Values estimated by a neural network for real and hypothetical materials (not simulated directly).

Crystal & Symmetry & Case & Method & 100 × τ_4ph⁻¹/τ_total⁻¹ for heat-carrying modes \\
\hline
KLu(SeO4)2 & P-3m1 & at 300 K & ML-r2SCAN & 36.2 \\
Sr3GdRhO6 & R-3c & 300 K & ML-r2SCAN & 4.67 \\
BaLa2MgO5 & Immm & 300 K & ML-r2SCAN & 18.0 \\
BaAg2SnSe2O2 & C2 & 300 K & ML-r2SCAN+rVV10 & 23.0 \\
KBa21Al10SnP25 & R-3c & 300 K & ML-r2SCAN+rVV10 & 6.1 \\
K2PdCl4 & P-3m1 & 300 K & ML-r2SCAN & 14.4 \\
Sr3YbScO6 & R-3c & at 300 K & ML-r2SCAN & 5.43 \\
Y9SiBi3CO22 & Pnma & 300 K & ML-r2SCAN & 8.9 \\
Rb2AgAsS4 & P21 & 300 K & ML-r2SCAN & 21.9 \\
MgCaIn4S8 & R3m & 300 K & ML-r2SCAN+rVV10 & 9.5 \\
Li2In2Te3Se & P63/mmc & 300 K & ML-r2SCAN & 16.3 \\
Pb4GeSe5 & I4 & 300 K & ML-r2SCAN+rVV10 & 16.9 \\
CsLi2Sb & Pmmn & 300 K & ML-r2SCAN+rVV10 & 17.1 \\
CdZn2Se3 & Cc & 300 K & ML-r2SCAN+rVV10 & 16.2 \\
SnP4O11 & Cmce & 300 K & ML-r2SCAN & 29.8 \\
RbIn5S8 & C2/m & 300 K & ML-r2SCAN & 24.0 \\